# Learned estimates of DFT results for possibly hypothetical materials

Ti4AlInC2 [P-1] by ML-r2SCAN => free-carrier plasma energy without interband screening 3.4 eV
TaTiNb14 [Cmmm] by ML-r2SCAN => free-carrier plasma energy without interband screening 6.5 eV
MnNbCuPdC2 [R3m] by ML-r2SCAN => free-carrier plasma energy without interband screening 3.2 eV
LuY5 [P4/mmm] by ML-r2SCAN => free-carrier plasma energy without interband screening 2.7 eV
Mg3InSb2 [Cmmm] by ML-r2SCAN => free-carrier plasma energy without interband screening 5.2 eV
V2MoAl [P4/mmm] by ML-r2SCAN => free-carrier plasma energy without interband screening 3.5 eV
AuTa4N3 [P63/mmc] by ML-r2SCAN => free-carrier plasma energy without interband screening 3.5 eV
Nb4Al2CBa [P-3m1] by ML-r2SCAN => free-carrier plasma energy without interband screening 3.1 eV
La6CoRh2Pd [R3] by ML-r2SCAN => free-carrier plasma energy without interband screening 2.4 eV
Zn8Ga15Cu8 [P-1] by ML-r2SCAN => free-carrier plasma energy without interband screening 6.5 eV
TmPtSc [Pnma] by ML-r2SCAN => free-carrier plasma energy without interband screening 2.4 eV
Ni5Zn4Al [P4/mmm] by ML-r2SCAN => free-carrier plasma energy without interband screening 5.8 eV
NaSc4S5 [Immm] by ML-r2SCAN => free-carrier plasma energy without interband screening 4.2 eV
BaRh [P-3m1] by ML-r2SCAN => free-carrier plasma energy without interband screening 2.7 eV
Zn14Ag2PtAu15 [P-31m] by ML-r2SCAN => free-carrier plasma energy without interband screening 7.3 eV
Ca4In9Cu9Ag2 [I4/mmm] by ML-r2SCAN => free-carrier plasma energy without interband screening 5.4 eV